Estimates for ideal, clean interfaces

Crystal  Method  Interfacial work of separation [J m-2]
monoclinic As2Se3(010) on top of cubic BaSnO3(100)  ML-predicted r²SCAN+rVV10  0.41
C15 YPt2(110) on top of L12 NbIr3(110)  ML-predicted r²SCAN+rVV10  4.78
tetragonal MgSiAs2(100) on top of tetragonal Cu2ZnSiTe4(103)  ML-predicted r²SCAN+rVV10  0.9
tetragonal MnIr(110) on top of hexagonal LaZn5(10-10)  ML-predicted r²SCAN+rVV10  3.58